Estimated by a model fitted to DFT

| Compound | Space group | System | Method | Remark | Result |
|---|---|---|---|---|---|
| HfSiO$_{4}$ | I4$_{1}$/amd | vacancy on the Hf sublattice complexed with an Y-on-Si substitution | ML-estimated HSE06 hybrid DFT | shallow levels aren't counted | (4-/5-) CTL below the CBM 4.12 eV |
| 4H-SiC | - | antisite Si on the C sublattice complexed with a Mg-on-Si substitution | surrogate HSE06 hybrid DFT | - | E$_{b}$ ((Mg$_{Si}$-Si$_{C}$)$^{2+}$ formed from Mg$_{Si}^{+}$ + Si$_{C}^{+}$, positive means attraction) 2.65 eV |
| zinc-blende InP | F-43m | interstitial N atom complexed with a Zn-on-In substitution | ML-HSE06 hybrid DFT | - | E$_{b}$ ((Zn$_{In}$-N$_{i}$)$^{-}$ formed from Zn$_{In}^{-}$ + N$_{i}^{0}$, positive means attraction) 0.3 eV |
| antiferrodistortive SrTiO$_{3}$ | - | Sc-on-Sr substitution complexed with a K-on-Sr substitution | ML-HSE06 hybrid DFT | - | E$_{b}$ (Fermi level at the host's own trapped hole's level, positive means attraction) -0.03 eV |
| wurtzite AlN | P6$_{3}$mc | Si-on-N substitution complexed with a Ga-on-N substitution | ML-estimated HSE06 hybrid DFT | - | E$_{b}$ (neutral pair from neutral constituents, positive means attraction) 1.76 eV |
| α-Al$_{2}$O$_{3}$ | - | Li-on-Al substitution complexed with a Fe-on-Al substitution | ML-HSE06 hybrid DFT | shallow levels aren't counted | (2-/3-) CTL above the VBM 5.35 eV |
| zinc-blende GaP | - | vacancy on the P sublattice complexed with a Sr-on-Ga substitution | estimated HSE06 hybrid DFT | shallow levels aren't counted | (2+/0) CTL below the CBM 1.75 eV |
| alpha-quartz GeO$_{2}$ | P3$_{1}$21 | interstitial C atom complexed with a vacancy on the Ge sublattice | ML-predicted HSE06 hybrid DFT | shallow levels aren't counted | donor ionization energy (+/0) 2.78 eV |
| wurtzite ZnO | - | vacancy on the Zn sublattice complexed with a P-on-Zn substitution | ML-estimated HSE06 hybrid DFT | shallow levels aren't counted | (2+/+) CTL above the VBM 0.2 eV |
| 2H-MoS2 | P63/mmc | P on S's site next to interstitial Fe | surrogate HSE06 hybrid DFT | - | E$_{b}$ ((P$_{S}$-Fe$_{i}$)$^{0}$ formed from P$_{S}^{-}$ + Fe$_{i}^{+}$, positive means attraction) 0.67 eV |
| zinc-blende GaAs | F-43m | interstitial Cr atom complexed with a Ge-on-Ga substitution | estimated HSE06 hybrid DFT | shallow levels aren't counted | (2+/+) CTL above the VBM 0.6 eV |
| bixbyite In$_{2}$O$_{3}$ | Ia-3 | interstitial Li atom complexed with a Si-on-In substitution | ML-predicted HSE06 hybrid DFT | - | E$_{b}$ (neutral pair from neutral constituents, positive means attraction) 0.1 eV |
| hexagonal La$_{2}$O$_{3}$ | - | interstitial Fe atom complexed with an interstitial C atom | surrogate HSE06 hybrid DFT | shallow levels aren't counted | (6+/5+) CTL above the VBM 1.97 eV |
| 2H-WS$_{2}$ | P6$_{3}$/mmc | Zr-on-W substitution complexed with a Ga-on-W substitution | surrogate HSE06 hybrid DFT | - | E$_{b}$ ((Ga$_{W}$-Zr$_{W}$)$^{2-}$ formed from Ga$_{W}^{-}$ + Zr$_{W}^{-}$, positive means attraction) -0.05 eV |
| monoclinic ZrO$_{2}$ | - | migration of the Co interstitial, q = 0 | estimated r2SCAN meta-GGA | - | migration barrier 2.04 eV |
| diamond cubic Si | Fd-3m | interstitial Fe atom complexed with a S substitutional | surrogate HSE06 hybrid DFT | - | E$_{b}$ ((S$_{Si}$-Fe$_{i}$)$^{2+}$ formed from S$_{Si}^{+}$ + Fe$_{i}^{+}$, positive means attraction) 0.31 eV |
| C | Fd-3m | interstitial vanadium atom complexed with an interstitial N atom | ML-estimated HSE06 hybrid DFT | - | E$_{b}$ (neutral pair from neutral constituents, positive means attraction) 4.69 eV |
| cuprite (Cu$_{2}$O) | - | W-on-Cu substitution complexed with a Cl-on-O substitution | estimated HSE06 hybrid DFT | shallow levels aren't counted | (2+/0) CTL above the VBM 0.46 eV |
| Si$_{2}$N$_{2}$O | Cmc2$_{1}$ | vacancy on the N sublattice complexed with a Ta-on-Si substitution | ML-HSE06 hybrid DFT | - | E$_{b}$ ((Ta$_{Si}$-V$_{N}$)$^{2+}$ formed from Ta$_{Si}^{+}$ + V$_{N}^{+}$, positive means attraction) 0.11 eV |
| sphalerite (ZnS) | - | interstitial N atom complexed with a Na-on-Zn substitution | ML-predicted HSE06 hybrid DFT | - | E$_{b}$ ((Na$_{Zn}$-N$_{i}$)$^{+}$ formed from Na$_{Zn}^{-}$ + N$_{i}^{2+}$, positive means attraction) 1.41 eV |
| wurtzite GaN | P6$_{3}$mc | interstitial Na atom complexed with a C-on-Ga substitution | surrogate HSE06 hybrid DFT | - | E$_{b}$ ((C$_{Ga}$-Na$_{i}$)$^{0}$ formed from C$_{Ga}^{+}$ + Na$_{i}^{+}$ + 2 e⁻, positive means attraction) 0.99 eV |
| cubic Y2O3 | Ia-3 | Be on Y's site next to W on Y's site | estimated HSE06 hybrid DFT | shallow levels aren't counted | (2-/3-) CTL above the VBM 5.58 eV |
| polar orthorhombic HfO$_{2}$ | Pca2$_{1}$ | Y-on-Hf substitution complexed with an I-on-O substitution | ML-HSE06 hybrid DFT | - | E$_{b}$ (Fermi energy at the conduction band edge, positive means attraction) 0.24 eV |
| α-quartz SiO$_{2}$ | P3$_{2}$21 | S-on-O substitution complexed with a Nb-on-Si substitution | surrogate HSE06 hybrid DFT | - | E$_{b}$ ((Nb$_{Si}$-S$_{O}$)$^{3+}$ formed from Nb$_{Si}^{+}$ + S$_{O}^{2+}$, positive means attraction) -0.16 eV |